- interface between amorphous Y₀.₅Zr₀.₅O₁.₅N₀.₁₇ and GaN: ML-r2SCAN with hybrid band edges (remark: a learned potential made the glass; this method failed a lab check) conduction band discontinuity ΔEc (positive if higher in Y₀.₅Zr₀.₅O₁.₅N₀.₁₇) 1.3 eV
- InₓGa₁₋ₓAs (x = 0.8125)–AlₓGa₁₋ₓSb (x = 0.1875) heterointerface, pseudomorphic on GaSb(001): ML-HSE06+SOC (remark: this method failed a lab check) conduction band discontinuity ΔEc (positive if higher in Al₀.₁₈₇₅Ga₀.₈₁₂₅Sb) 1.0 eV
- Rb₂SiBr₄ in P2₁/m, (102̄) facet: ML-r2SCAN+rVV10 γ_surf 0.2 J/m^2
- InIrF6 in C2/m, Ir vacancy: ML-r2SCAN+rVV10 with HSE06 band edges (remark: further charges may be stable) ε(0/-) − Ev 1.5 eV